1. BaYbSi4N7 (P63mc, No. 186): ML-DFT (r2SCAN) c-axis hole effective mass 1.8 m₀